To the reader: each result here is what a machine-learned model estimates the named functional would give, not a calculation or measurement. Some random noise has been added.

With estimated r²SCAN, the interfacial work of separation for the Sc(0001)/CrB-type VB(111) interface after the addition of sulfur at 6.9 atoms per nm² (remark: not checked against measurements) is about 3.3 J/m².
For CuZn(110) on wurtzite-type GaN(10-10) with 0.88 ML of boron between them (remark: this method failed its lab check), the impurity-modified work of separation at the estimated r²SCAN+rVV10 level of theory is 2.41 J/m².
For the complex formed by substitutional As on the Zn site and substitutional As on the Zn site in wurtzite zinc monoxide, the estimated HSE binding energy (positive if they attract) (between neutral defects) is 1.74 eV.
Turning to a layer of In(101) on a substrate of fluorite-type NiSi2(110) with 1.3e15 fluorine atoms per square centimetre sandwiched between them (remark: this method has passed no lab check, and failed one on pairs that react), the estimated r²SCAN+rVV10 work of separation amounts to 0.55 J/m².
If you need the complex binding energy (neutral defects, positive if bound) for the cadmium–germanium complex (Cd_{Mg}–Ge_{Mg}) in MgO, estimated HSE gives 0.86 eV.
If you need the E_bind for neutral pair from neutral constituents (positive = bound) for the gold–beryllium complex (Au_i–Be_Ti) in rutile (TiO2), estimated HSE gives 2.9 eV.
Estimated HSE predicts the binding energy (positive if they attract) (between neutral defects) for vanadium at an interstitial site complexed with zinc at an interstitial site in alpha-quartz silicon dioxide (#154) to be about 0.8 eV.
Going by estimated r²SCAN, the relaxed interfacial work of separation for Cu(111) in contact with N-terminated TaN(10-12) (tungsten carbide type) across an interface containing hydrogen at 5.8 atoms per nm² (remark: not checked against measurements) should be 1.28 J/m².
Going by estimated r²SCAN, the dopant segregation energy for the Co_i defect at an interface site in the HfSi (FeB type)/SiGe(110) stack (remark: an idealized interface) should be -2.6 eV.
According to estimated HSE, the binding energy (neutral pair from neutral constituents, positive = bound) for a defect pair of a F-for-O substitution and a Mo-for-Al substitution (FO–MoAl) in rhombohedral LAO equals about 0.27 eV.
We consider Bi on Ge's site next to interstitial Ag in rutile GeO2 (P42/mnm), for which the estimated HSE binding energy for neutral defects (positive means attraction) is 0.1 eV.
Entry for niobium in an interstitial position paired with sodium in an interstitial position in orthorhombic Si2N2O (Cmc21, No. 36): estimated HSE association energy (neutral pair from neutral constituents, positive means attraction) = 1.0 eV.
The estimated HSE prediction for the complex binding energy (energy released on pairing) for neutral pair from neutral constituents of a substitutional iron dopant neighboring a substitutional tantalum dopant in Ge is 2.0 eV.
Q: What is the estimated r²SCAN+rVV10 relaxed film-substrate work of separation for the Ir(111)/BaO-terminated cubic perovskite-type BaSnO3(001) interface with 2.9 boron atoms per square nanometre (remark: this method failed a lab check: a work of adhesion's change between two substrates)? A: 1.7 J/m².
Within estimated HSE, the association energy (neutral pair from neutral constituents, isolated defects minus complex) for B on In's site next to interstitial Hf in CuAu-I ordered InGaAs2 (P-4m2, an ordered alloy) comes to 0.22 eV.
If you need the relaxed adhesion energy (work per area to split the interface, minimized over which surface keeps the impurity) for Bi(0001)/In2O3(110) (bixbyite type) with chromium at a coverage of 1.62 ML between film and substrate (remark: not checked against measurements), estimated r²SCAN gives 1.2 J/m².
The binding energy of the complex for neutral pair from neutral constituents (positive means attraction) for interstitial Pd next to interstitial Zr in α-Al2O3 (R-3c), according to estimated HSE, is 3.2 eV.
Turning to rutile-type SnO2(101) covered first with 1.00 ML of chlorine and then with Sn(100) (remark: this method failed a lab check: a work of adhesion's change between two substrates), the estimated r²SCAN+rVV10 work of separation (relaxed, with the impurity staying on whichever surface gives the lower energy) amounts to 0.9 J/m².
